This document contains no calculations or measurements, only machine-learned estimates of what each named method would give. Some random noise has been added.

The surrogate r2SCAN value of the best-site segregation energy for S on the Si sublattice at the plane of contact between Cu (fcc) and SiGe(110) (remark: an idealized interface) is -2.5 eV.
With the surrogate r2SCAN functional, the interface segregation energy (referenced to the dopant inside the semiconductor, negative if the best interface site attracts it) for interstitial Zr at the interface of SiGe(001) with an overlayer of CaGe (CrB type) (remark: an idealized interface) works out to -1.32 eV.
The entry for one Cr atom in an interstitial position and substitutional B on the La site side by side in LaAlO3 records the surrogate HSE06 neutral-pair binding energy (positive when the pair is more stable than its separate neutral parts) as about 3.6 eV.
Property: separation energy per unit area (after relaxation, impurity kept on the side that minimizes the energy); system: B-ended aluminium diboride-type TaB2(0001) coated with Ag(111), with 1.0e15 F atoms per square centimetre at the boundary (remark: not checked against measurements); surrogate r2SCAN value: about 0.21 J/m².
At the surrogate HSE06 level, the capture energy (drop in energy on adding one neutral interstitial to the neutral cluster) for an extra H atom between lattice sites attached to the S3V complex in Ge (Fd-3m) is 2.2 eV.
With surrogate r2SCAN, the interfacial segregation energy (energy at the preferred interface site, taking the semiconductor interior as zero) for the Ta interstitial at an interface site in the HfOs (relaxed from COD 1523505)/Si(110) stack (remark: an idealized interface) is -2.4 eV.
If surrogate r2SCAN is used for K(110) on rock salt-type MgO(110) with 10.7 F atoms per square nanometre where the two meet (remark: not checked against measurements), the resulting work of adhesion (energy per area to part the interface into relaxed surfaces, leaving the impurity where the energy is lower) is about 1.02 J/m2.
Next is interstitial Hf in the first coordination shell of the Ca-on-Ge substitution in SiGe, where surrogate HSE06 puts the binding energy (separated minus paired, all defects neutral) at about 2.53 eV.
For the nearest-neighbour configuration of substitutional O and one vanadium atom in an interstitial position in germanium, surrogate HSE06 gives the binding energy (drop in energy from two distant neutral defects to one neutral pair) as 3.17 eV.
For a pair of adjacent defects in silicon comprising Bi on the Si sublattice and substitutional Y (remark: all defects neutral), the surrogate HSE06 defect-pair binding energy is 2.3 eV.
If surrogate r2SCAN is used for the Pt(111)/Ta3N5(110) (pseudobrookite structure) junction incorporating 8.0e14 atoms/cm² of F (remark: not checked against measurements), the resulting work of separation (relaxed separated slabs minus the joined interface, per unit area, with the impurity on its preferred side) is 0.52 J/m2.
The predicted neutral-pair binding energy (positive when the pair is more stable than its separate neutral parts) for a pair of adjacent defects in monolayer MoS2 comprising an added Cr atom on top of the layer and Ge substituting for Mo, using surrogate HSE06, is about 4.2 eV.
